In place of calculations or measurements, all entries below give a machine-learned model's estimate of what the named method would yield. Some random noise has been added.

Evaluating the interfacial segregation energy (energy at the preferred interface site, taking the semiconductor interior as zero) for a single Au interstitial at the interface of a-Hf0.5Zr0.5O1.45N0.36 on Si(001) (remark: an idealized interface; a learned potential made the glass) with ML-estimated r2SCAN gives -1.2 eV.
The vacancy-dopant cluster binding energy (amount by which the neutral cluster lies below all its isolated neutral parts) obtained with ML-estimated HSE06 for a cluster of two In and two Al substituted next to a vacancy in silicon is 5.8 eV.
Estimated binding energy (positive if they attract) (between neutral defects) for an indium dopant on a germanium site next to an indium dopant on a germanium site (In$_{Ge}$–In$_{Ge}$) in zinc blende Si$_{0.5}$Ge$_{0.5}$ (an ordered alloy) (ML-estimated HSE06): about 0.3 eV.
ML-estimated HSE06 puts the binding energy (positive if they attract) (between neutral defects) for a Zn–Cl defect pair (Zn(Zr)–Cl(O)) in monoclinic ZrO₂ at 5.43 eV.
For Ir(111) in contact with wurtzite-type ZnO(10-10) across an interface containing 1.2e15 atoms/cm² of N (remark: not checked against measurements), ML-estimated r2SCAN gives the work of separation after relaxation as about 0.4 J/m^2.
Question: For diamond-cubic Ge (Fd-3m) containing one Ag atom in an interstitial position attached to a monovacancy with two Si substituted in its first shell (remark: all defects neutral), what is the interstitial trapping energy in ML-estimated HSE06? Answer: 4.0 eV.
Note that the ML-estimated HSE06 binding energy of the complex (neutral pair from neutral constituents, isolated defects minus complex) for the ruthenium–hydrogen complex (RuGe–HO) in α-quartz GeO2 is about 1.6 eV.
Q: What is the ML-estimated r2SCAN dopant segregation energy (best interface site relative to the semiconductor interior, negative if the interface is preferred) for Be at a site normally held by Si at the buried interface of W-covered Si(110) (remark: an idealized interface)? A: -1.63 eV.
The value we adopt for the ML-estimated r2SCAN interface segregation energy (lowest-energy interface site minus semiconductor bulk site) of a single Hf interstitial located at the Ge(001)/Al (fcc) boundary (remark: an idealized interface) is -3.1 eV.
What does ML-estimated HSE06 give for the binding energy of the complex (> 0 is attractive) for neutral defects of La on Si's site next to interstitial Ru in zinc-blende SiGe (F-43m, an ordered alloy)? about 2.2 eV.
